Neural-network predictions for known or invented materials (not first-principles results).

Formula; Space group; System; Theory; Remark; Result
Mg2Rh; Pnma; (102) surface; ML-PBEsol; -; surface formation energy 1.23 J/m^2
ErPd₅B₂; Immm; -; ML-r2SCAN, quasi-harmonic to first order; -; mean linear thermal expansion coefficient at room temperature from r2SCAN 11.2 ppm/K
Pd₂RhS₂; Ibam; -; ML-r2SCAN; -; ρ(300 K) 52 μΩ-cm
Si₀.₈₇₅Ge₀.₁₂₅–GaP₀.₆₂₅Sb₀.₃₇₅ heterointerface on Ge(001); -; -; ML-HSE06 + SOC; this method failed a lab check; conduction band offset (GaP₀.₆₂₅Sb₀.₃₇₅ relative to Si₀.₈₇₅Ge₀.₁₂₅) 0.86 eV
SrNi₅ (101̄0) surface; P6/mmm; -; ML-RPBE; -; adsorption energy of atomic hydrogen at the GGA-RPBE level -0.66 eV
a-(HfO₂)₀.₈₆(Y₂O₃)₀.₀₇₅(SiO₂)₀.₀₆₅; -; -; ML-r2SCAN+rVV10; a learned potential made the glass; mass density 8.54 g/cm3
RbNbO₂; Pc; Rb and Nb on each other's sites, charge: 0; ML-r2SCAN; -; defect formation energy E_form of a closely spaced antisite pair 6.72 eV
crystalline W₃Au gate on a-HfO₂; -; -; ML-r2SCAN; a learned potential made the glass; rigid work of separation 2.71 J/m^2
TiN(100) on a tetragonal ZrO₂(001) substrate; -; -; ML-r2SCAN+rVV10 with HSE06 band edges; this method failed a lab check; Schottky barrier height for electrons 0.86 eV
Cu2CdSnSe4; I-42m; Cu migration by the vacancy mechanism, charge: 1, path: the easiest; ML-HSE06 on a learned potential's paths; -; migration energy ΔEm 1.06 eV
Ra₃Si₄P₆ (110) surface; P2₁/m; -; ML-r2SCAN+rVV10; -; IP 3.07 eV
Be₄Cd₁₁Sn₃Te₁₅S₆; Cc; -; ML-r2SCAN+rVV10; -; conduction-band effective mass 0.220 m_e
La₂Zn₃Al₅; P6̄m2; V_La⁰ center, La-rich; ML-r2SCAN; -; energy of formation 3.71 eV
BaCu₂Te₂ (112) surface; I4/mmm; -; ML-r2SCAN+rVV10; -; IP 4.07 eV
SrMnWO6; P-1; -; ML-HSE06; -; predicted VBM–CBM gap 3.58 eV
Ba₅Ti₁₀Mo₃O₁₂ (001) surface; P2/m; -; ML-r2SCAN; -; electron work function 1.82 eV